Rough figures, taken from calculations and perturbed at random.

According to approximate HSE06, the pair binding energy (> 0 is attractive) for neutral defects for the (Sc$_\text{Ti}$ + Nb$_\text{Ti}$) complex in antiferrodistortive strontium titanium oxide (remark: sensitive to the host's soft mode; the perfect host can distort, which the reference lacks) equals 3.16 eV.
Property: (3−/2−) triple acceptor level above the valence band; system: the (v$_\text{Al}$ + Zn$_\text{Al}$) complex in wurtzite aluminum nitride (P6$_3$mc) (remark: Zn_Al–v_Al can rearrange into a lower defect); approximate HSE06 value: 2.9 eV.
At the approximate HSE06 level, the (−/0) acceptor level below the conduction band for the (N$_\text{Si}$ + B$_\text{Si}$) complex in silicon-I is about 0.3 eV.
The impurity segregation energy (interface minus bulk GaAs) that approximate r2SCAN assigns to tellurium substituted for arsenic at the interface of In$_{0.25}$Ga$_{0.75}$As grown on GaAs(001) (at a coverage of 0.78 × 10¹⁴ atoms cm⁻²) is -0.11 eV.
The approximate HSE06 result for the (3−/−) transition level above the valence band of N on O's site next to W on Hf's site in HfZrO4 (Pc, an ordered alloy) (remark: a level of N_O–W_Hf may be missing) is about 4.7 eV.
Property: vacancy formation energy; system: the zirconium–vacancy pair moving on the molybdenum sublattice in bcc molybdenum; approximate r2SCAN value: about 3.09 eV.
In approximate HSE06, the 3D migration energy barrier E$_m$ associated with the calcium–vacancy pair moving on the indium sublattice in zinc blende indium(III) phosphide (-4 charge state) (remark: The guest and the vacancy have formal charges of one sign, so they may repel, and be kept together only by the definition) is about 2.0 eV.
Here the migration barrier in the (0 0 1) plane for S migration by the interstitial mechanism in SiC (P63mc, 4H, charge +2, unpaired electrons: 2) (remark: The search reached its limit of time before it had tried every likely hop, so a lower path is likelier than usual; In r2SCAN, with 0 unpaired electrons, a form that isn't compact lies up to 1.0 eV below the one that the barrier counts from; In r2SCAN, in the spin of this record, a form with the displaced host atom further from the guest, or the host further rearranged, lies up to 0.4 eV below the lowest compact form; If the spin changes on the way, to 0 unpaired electrons, the barrier in r2SCAN could be as low as 2.37 eV; If the spin changes on the way, to 0 unpaired electrons, the barrier in HSE06 could be as low as 2.30 eV) is given by approximate r2SCAN as about 2.88 eV.
For the (Y$_\text{Hf}$ + Si$_\text{Hf}$) complex in hafnon (hafnium orthosilicate) (remark: the host may rearrange around Si_Hf–Y_Hf(+1)), we find the approximate r2SCAN (0/+) donor level above the valence band to be about -0.1 eV.
Turning to a film of Ta(110) (Im-3m) on TiO$_2$(100) (P4$_2$/mnm) (remark: this method failed a lab check: a barrier's change between two metals on one substrate), the approximate r²SCAN+rVV10 with HSE06 band edges barrier height Φ$_{Bn}$ amounts to 0.4 eV.
